Neural-network predictions for real and hypothetical materials:

ML-r²SCAN run on Al4Pt4Mg3 [Immm] finished: total density of states (TDOS) at EF = 0.33 per eV per atom
ML-r²SCAN run on GaRuV [I4mm] finished: total density of states (TDOS) at EF = 0.45 per eV per atom
ML-r²SCAN run on GaCu3Mn2 [P-3m1] finished: total density of states (TDOS) at EF = 0.35 per eV per atom
ML-r²SCAN run on Sn4Ca [P-3m1] finished: total density of states (TDOS) at EF = 0.20 per eV per atom
ML-r²SCAN run on Mg4Na15 [I-43d] finished: total density of states (TDOS) at EF = 0.55 per eV per atom
ML-r²SCAN run on Hf2SiC [P63/mmc] finished: total density of states (TDOS) at EF = 0.33 per eV per atom
ML-r²SCAN run on Sn3CoGe8Te12 [P1] finished: total density of states (TDOS) at EF = 0.14 per eV per atom
ML-r²SCAN run on CuCo3Y2 [P63/mmc] finished: total density of states (TDOS) at EF = 0.49 per eV per atom
ML-r²SCAN run on Y4Rh2In5 [P2/m] finished: total density of states (TDOS) at EF = 0.56 per eV per atom
ML-r²SCAN run on CaPdPtAl [R3m] finished: total density of states (TDOS) at EF = 0.38 per eV per atom
ML-r²SCAN run on Ti2Ta2Sr6Si3C7 [R-3m] finished: total density of states (TDOS) at EF = 0.25 per eV per atom
ML-r²SCAN run on Pt3CuSi2 [P-3m1] finished: total density of states (TDOS) at EF = 0.29 per eV per atom
ML-r²SCAN run on BeOs3NbB7 [P63mc] finished: total density of states (TDOS) at EF = 0.23 per eV per atom
ML-r²SCAN run on Fe2Mg3Sc4 [P2/m] finished: total density of states (TDOS) at EF = 0.7 per eV per atom
ML-r2SCAN+rVV10 run on Re2RuZn2As3 [Pm] finished: total density of states (TDOS) at EF = 0.35 per eV per atom
ML-r²SCAN run on TbCu3Ge2 [P4/nmm] finished: total density of states (TDOS) at EF = 0.30 per eV per atom
ML-r²SCAN run on Sr2InSn2As3Pd6 [P4/nmm] finished: total density of states (TDOS) at EF = 0.45 per eV per atom
ML-r²SCAN run on In9As6Au40 [P21/m] finished: total density of states (TDOS) at EF = 0.29 per eV per atom
ML-r²SCAN run on Fe2Ag5O4 [P-3m1] finished: total density of states (TDOS) at EF = 0.20 per eV per atom
ML-r²SCAN run on Hf4Mn2Mo4Ge3 [Cmmm] finished: total density of states (TDOS) at EF = 0.50 per eV per atom
ML-r²SCAN run on Ga2Cu2Ca [I4/mmm] finished: total density of states (TDOS) at EF = 0.45 per eV per atom
ML-r2SCAN+rVV10 run on ThMo3 [P2/m] finished: total density of states (TDOS) at EF = 0.7 per eV per atom
ML-r²SCAN run on PSn4 [Cmcm] finished: total density of states (TDOS) at EF = 0.33 per eV per atom
ML-GGA-PBEsol run on V2FeRu2Pt3W [Fm-3m] finished: total density of states (TDOS) at EF = 0.9 per eV per atom